# ML estimates for materials that may not exist

Ge0.26As0.48Se0.26 glass by ML-r2SCAN+rVV10 (remark: a learned potential made the glass) => Young's modulus 31 GPa
P4/nmm AgLaOS(103) on I41/a SrWO4(001) by ML-r2SCAN+rVV10 (remark: this method failed a lab check) => work of separation 0.8 J/m²